ML estimates:

We ran ML-r2SCAN+rVV10 shifted to the HSE06 gap on B$_{15}$H$_{14}$O$_{5}$ (P2$_{1}$) and found that its double refraction for 589 nm light is 0.09.
When BaYLuGe$_{3}$O$_{10}$ (Cm) is calculated with ML-r2SCAN, the polaron-renormalized electron effective mass is 0.7 m_0.
When Al4Ga4Pt (P4/mmm) is calculated with ML-r2SCAN, the longitudinal sound velocity v$_{L}$ is 4.3 km s⁻¹.
When UNb$_{2}$Cd$_{3}$Ag$_{2}$ (Fm-3m) is calculated with ML-r2SCAN, the ρ$_{calc}$ is 10 g/cm3.